Estimates, from a fitted model

Columns: ML-estimated volume per atom [Å³/atom]; ML-estimated formation enthalpy [eV/atom]
orthorhombic PuRu0.9Rh0.1Si4 [Cmmm, orthorhombic] = 16.45 -0.59
K1.96Cs0.04PuCl6 = 30.4 -2.2
O18P8Th = 14.28 -2.5
Na2UF4O2 = 14.46 -3.2
Dy3Pu2Ni10 = 15.34 -0.43
BaH24O24P2U2 = 10.47 -1.6
UInCu2 = 18.13 -0.14
UC10S4Cl4O2 = 20.4 -0.34
NpSn2 = 25.9 -0.39
Ge4K4O16Tb2U = 16.08 -2.6
ThAs2H2CO8 = 13.23 -1.9
UTl3Ag4Se6 [P21/c] = 25.2 -0.51
CaO8S2U = 13.60 -2.4
Na6UO6 = 14.05 -2.3
H4O9Ta2Th = 10.95 -2.5
Cs3NpBr4S2 = 37.7 -1.9
B6Np6O27Sm2 = 12.50 -3.2
NpAg3O8 = 13.33 -0.9
BO8Th2V = 13.20 -3.4
Ge6Pd7Th4 = 19.14 -0.9
CrH3KO8U = 13.57 -2.0
C9O9Ru3U2 = 17.00 -1.1
ThH4C4S10 = 19.37 -0.24
UAgS2O8 = 13.78 -1.9